GaAs0.8125P0.1875/In0.25Al0.75As0.25P0.75 on GaAs(001) by ML-HSE06 + SOC (remark: this method failed a lab check) => hole barrier from GaAs0.8125P0.1875 into In0.25Al0.75As0.25P0.75 0.7 eV